Values estimated by a neural network

SrGeO3/CaSnO3 (substrate: SrHf0.25Ti0.75O3(001)) by an ML model of a dielectric-dependent hybrid + SOC (remark: this method failed a lab check) → valence-band offset (SrGeO3 minus CaSnO3) 0.87 eV
LaAl0.75Lu0.25O3/BiGaO3 (substrate: KTaO3(001)) by an ML model of a dielectric-dependent hybrid + SOC (remark: this method failed a lab check) → valence-band offset (LaAl0.75Lu0.25O3 minus BiGaO3) -0.70 eV
YScO3/K0.5Na0.5Ta0.25Nb0.75O3 (substrate: NdGaO3(001)) by an ML model of a dielectric-dependent hybrid + SOC (remark: this method failed a lab check) → valence-band offset (YScO3 minus K0.5Na0.5Ta0.25Nb0.75O3) 0.01 eV
β-(Al0.625Ga0.375)2O3/β-(Al0.75Ga0.25)2O3 (substrate: β-Ga2O3(001)) by an ML model of a dielectric-dependent hybrid + SOC (remark: this method failed a lab check) → valence-band offset (β-Al1.25Ga0.75O3 minus β-Al1.5Ga0.5O3) 0.09 eV
K0.5Ag0.5Nb0.5Sb0.5O3/Ba0.5Sr0.5HfO3 (substrate: Ba0.5Sr0.5HfO3(001)) by an ML model of a dielectric-dependent hybrid + SOC (remark: this method failed a lab check) → valence-band offset (K0.5Ag0.5Nb0.5Sb0.5O3 minus Ba0.5Sr0.5HfO3) 0.49 eV
La0.5Bi0.5AlO3/CaSn0.25Ti0.75O3 on LaAlO3(001) by an ML model of a dielectric-dependent hybrid + SOC (remark: this method failed a lab check) → valence-band offset (La0.5Bi0.5AlO3 minus CaSn0.25Ti0.75O3) 0.53 eV
La0.5Y0.5ScO3/K0.5Na0.5SbO3 (substrate: KTaO3(001)) by an ML model of a dielectric-dependent hybrid + SOC (remark: this method failed a lab check) → valence-band offset (La0.5Y0.5ScO3 minus K0.5Na0.5SbO3) 0.44 eV
Ca0.5Pb0.5Zr0.5Hf0.5O3/SrSnO3 on PbTiO3(001) by an ML model of a dielectric-dependent hybrid + SOC (remark: this method failed a lab check) → valence-band offset (Ca0.5Pb0.5Zr0.5Hf0.5O3 minus SrSnO3) 1.86 eV